compound  symmetry  system  method  remark  result
InGaAs (31.25% In)/Al₀.₆₂₅Ga₀.₃₇₅As₀.₅₆₂₅Sb₀.₄₃₇₅ heterojunction, (001) orientation, at the in-plane lattice constant of GaAs  -  -  ML-HSE06 with spin–orbit coupling  this method failed a lab check  electron barrier from the first layer into the second 0.52 eV
Mg2Be3S5  P3221  Be on S's site  ML-r²SCAN+rVV10 with HSE06 band edges  further charges may be stable  transition level above valence band (0/-1) 3.12 eV
Fe₆₇Ga₃B₃₀ metallic glass  -  -  ML-r2SCAN meta-GGA  a learned potential made the glass  formation energy -0.02 eV/atom
amorphous 45Ta₂O₅·47.3TiO₂·7.6Bi₂O₃  -  -  ML-r²SCAN+rVV10  a learned potential made the glass  Young's modulus 93 GPa
amorphous Si86As14 oxide  -  -  ML-r²SCAN+rVV10  a learned potential made the glass  Young's modulus 62 GPa
P-43m Cu3VSe4(110) on F-43m GaN(110)  -  -  ML-r²SCAN+rVV10 with HSE06 band edges  -  valence offset (film less substrate) 1.29 eV
Zn₀.₉₃₇₅Mg₀.₀₆₂₅S₀.₉₃₇₅Te₀.₀₆₂₅/In₀.₆₂₅Al₀.₃₁₂₅Ga₀.₀₆₂₅P heterojunction, (110) orientation, at the in-plane lattice constant of GaAs  -  -  ML-HSE06 with spin–orbit coupling  this method failed a lab check  electron barrier from the first layer into the second 0.21 eV
F4̄3m GaAs(110) with a Fm3̄m Au(111) overlayer  -  -  ML-r²SCAN+rVV10 with HSE06 band edges  this method failed a lab check  electron barrier 0.79 eV